Values estimated by a neural network for real and hypothetical materials

ML-r²SCAN+rVV10 predicts that the (112̄6) face of CsPdGa₂ [R3̄m] has a work function of 2.71 eV.
ML-r2SCAN predicts that the (101̄0) face of NbRhGeC [P3̄m1] has a work function of 4.23 eV.